This document contains no calculations or measurements, only machine-learned estimates of what each named method would give. Some random noise has been added.

Note on a vacancy of O next to Cd on Cu's site in Cu2O (Pn-3m): pair binding energy for neutral pair from neutral constituents (positive if bound) with estimated HSE is 1.3 eV.
Modelling the Si_Ge–Au_i complex in diamond-cubic germanium with estimated HSE, one finds that the pairing energy (energy released on pairing) for neutral pair from neutral constituents is about 0.2 eV.
Applied to a nearest-neighbor Cd(Ge)–N(i) pair in diamond-cubic germanium (Fd-3m), estimated HSE gives the binding energy (positive if they attract) (between neutral defects) as 1.3 eV.
Based on estimated HSE, the pairing energy (neutral pair from neutral constituents, energy released on pairing) for Pt incorporated on the Ca sublattice neighboring interstitial Cr in CaF2 (calcium fluoride) (No. 225) is estimated at 3.1 eV.
For Nb on Ga's site next to interstitial Ag in zinc-blende GaP (F-43m), the estimated HSE E_bind (positive means attraction) for neutral pair from neutral constituents is 0.7 eV.
[estimated HSE] The E_bind (positive if bound) for neutral defects for Ga substituting for La neighboring a vacancy on the O sublattice in A-La2O3 is about 0.8 eV.
Q: What is the estimated r²SCAN work of separation after relaxation for Ni (111) on α-silicon nitride-type Si3N4 (0001) with O at a dose of 1.9e14 cm^-2 trapped beneath the film (remark: not checked against measurements)? A: about 2.1 J/m².
For a layer of Co (0001) on a substrate of Al-terminated V2AlC (0001) with Cl at a coverage of 0.78 ML sandwiched between them (remark: not checked against measurements), the estimated r²SCAN relaxed adhesion energy (work per area to split the interface, minimized over which surface keeps the impurity) is 1.65 J/m².
According to estimated HSE, the overall cluster binding energy (all species neutral, positive when more stable than the fully separated parts) for the vacancy-dopant cluster SPV in diamond-cubic Ge (No. 227) equals 3.47 eV.
The complex binding energy for neutral pair from neutral constituents (isolated defects minus complex) for the calcium–iron complex (Ca_{Ge}–Feᵢ) in Ge (germanium), according to estimated HSE, is about 2.3 eV.
Property: work of separation after relaxation; system: TiN (001) in contact with Pd2Si (11-21) across an interface containing B at a coverage of 0.50 ML (remark: this method has passed no lab check, and failed one on pairs that react); estimated r²SCAN+rVV10 value: 2.32 J/m².
